# Machine-learning estimates for materials that may not exist (not first-principles results)

In3Ni4Si4 (space group Immm); ML-r²SCAN; elastic modulus c66: 61.2 GPa
(101)-oriented K3NbTeS3 surface (space group Pm); ML-r2SCAN+rVV10; tensile surface stress τ averaged over in-plane directions: 0.06 N/m
Sr3V2(PO4)3F (space group P1); ML-r²SCAN; elastic modulus c12: 58 GPa
Ba2Sr2VSe5O4 (space group P21/c); ML-r2SCAN+rVV10; estimated band gap volume deformation potential: 0.53 eV
Ti10Zn4Ag2MoPd7 (space group I4/m); ML-r²SCAN; CIELAB lightness L*: 78.8
Mn4Co5Zn (space group Pmmm); ML-r²SCAN; spontaneous magnetization: 1.734 T
Mn2Se3 (space group P-1); ML-r²SCAN; transverse wave speed c_T: 2.15 km/s
(100)-oriented YGeAl2 surface (space group P4/mmm); ML-r²SCAN; tensile surface stress τ averaged over in-plane directions: 1.19 N/m